| compound | symmetry | system | method | remark | result |
|---|---|---|---|---|---|
| Tl₂B₄O₇ | #2 | - | ML-G0W0 with spin-orbit coupling | - | estimated band gap 5.30 eV |
| interface of SrTiO₃ with CaZr₀.₇₅Ti₀.₂₅O₃ on NdScO₃(001) | - | - | an ML model of a dielectric-dependent hybrid+SOC | this method failed a lab check | electron barrier from the first layer into the second 0.87 eV |
| interface of AlSb with InGaAs (In fraction 0.625) on InP(001) | - | - | ML-HSE06+SOC | this method failed a lab check | hole barrier from the first layer into the second 0.43 eV |
| ThCe₆Ni₇In₃PbBi₃ | #146 | - | ML-DFT (r2SCAN) | - | shear modulus 40.1 GPa |
| CsLi2TbY2O6 | Fmmm | - | ML-r²SCANh | - | energy of formation -3.07 eV/atom |
| Mg₃Pd₄Sn | #139 | - | ML-DFT (r2SCAN) | - | bulk modulus 114 GPa |
| MgAl₄SiP₆ | #4 | - | ML-DFT (r2SCAN) | - | energy of formation -0.65 eV/atom |
| amorphous 75.5Al₂O₃–13.2Lu₂O₃–11.3SiO₂ (mol%) | - | - | ML-r²SCAN+rVV10 | a learned potential made the glass | formation energy -3.29 eV/atom |
| Ga₃O₃(PO₄) | #160 | substitutional Fe impurity at the Ga site (Fe_Ga) | ML-r²SCAN with HSE06 band edges | further charges may be stable | transition level above valence band (0/-1) 4.43 eV |
| Mg₃Bi₂Se₂I₂O₉ | #36 | - | ML-r²SCAN+rVV10 | - | bulk modulus 48.6 GPa |
| Zn0.8125Cd0.1875S0.75Se0.25/Zn0.3125Cd0.6875S0.9375Se0.0625 on GaAs(001) | - | - | ML-HSE06+SOC | this method failed a lab check | hole barrier from the first layer into the second 0.20 eV |
| PCeO | #129 | - | ML-DFT (r2SCAN) | - | estimated band gap 0.00 eV |
| MgCr on amorphous HfSiO4 | - | - | ML-DFT (r2SCAN) | a learned potential made the glass; this method failed a lab check | effective work function 3.71 eV |
| monoclinic MoO₂(010)/Pr₂O₂Se(011̄1) stack | - | - | ML-r²SCAN+rVV10 | this method failed a lab check | work of separation 0.85 J/m² |
| RhBiSb | P21/c | - | ML-DFT (r2SCAN) | - | bulk modulus 105 GPa |
| YCo₅/BP(001) metal-semiconductor junction | - | - | ML-DFT (r2SCAN) | - | interface energy 0.96 J/m² |
| amorphous 69.3ZrO₂–17La₂O₃–7.2Nb₂O₅–6.5Al₂O₃ (mol%) | - | - | ML-r²SCAN+rVV10 | a learned potential made the glass | formation energy -3.58 eV/atom |
| (010)-oriented ZnCd₂TeS₂ surface | #36 | - | ML-DFT (r2SCAN) | - | surface energy 0.33 J/m2 |
| LaZn₃Sb₃ | #148 | - | ML-DFT (r2SCAN) | - | shear modulus 23.6 GPa |
| MnPd₂ | #71 | Pd and Mn on each other's sites, charge: 0 | ML-DFT (r2SCAN) | - | energy to exchange two nearby atoms 0.47 eV |
| interface of K₀.₅Na₀.₅Ta₀.₂₅Nb₀.₇₅O₃ with AgTa₀.₇₅Nb₀.₂₅O₃ on SrTiO₃(001) | - | - | an ML model of a dielectric-dependent hybrid+SOC | this method failed a lab check | electron barrier from the first layer into the second 0.33 eV |
| Sc₂MoNiSn₂ | #122 | - | ML-DFT (r2SCAN) | without LO-TO splitting | top optical phonon 254 cm-1 |
| CaCrS₂ | #123 | - | ML-DFT (r2SCAN) | - | plasma frequency 2.16 eV |
| Tm3Sc2Ru2 | C2/c | (111) surface | ML-DFT (r2SCAN) | - | surface energy 1.26 J/m2 |
| HfB₁₂(110)/InP(110) stack | - | - | ML-r²SCAN+rVV10 | this method failed a lab check | work of separation 1.96 J/m² |
| Pnma BaCu2Se2(100) on Fm-3m ZrO2(111) | - | - | ML-r²SCAN+rVV10 with HSE06 band edges | - | valence offset (film less substrate) 3.40 eV |
| Ca₁₄MgIn₇Ru₉W | #156 | - | ML-DFT (r2SCAN) | - | bulk modulus 48.2 GPa |
| Sc₂AuGa | #51 | - | ML-r²SCAN, quasi-harmonic to first order | - | mean linear thermal expansion at 300 K by r2SCAN 13.6 10⁻⁶/K |
| (001)-oriented La₆Pd₅Cu surface | #71 | - | ML-DFT (r2SCAN) | - | work function 2.70 eV |
| Sc₃Te₄ | #12 | neutral missing Te atom (v_Te), tellurium-rich environment | ML-r²SCAN+rVV10 | - | defect formation energy 3.77 eV |
| amorphous 83.5ZnO–13.4TiO₂–3.1In₂O₃ (mol%) | - | - | ML-r²SCAN+rVV10 | a learned potential made the glass | formation energy -1.87 eV/atom |
| NaCl(100)/Y₆WO₁₂(112̄0) stack | - | - | ML-r²SCAN+rVV10 | this method failed a lab check | work of separation 0.68 J/m² |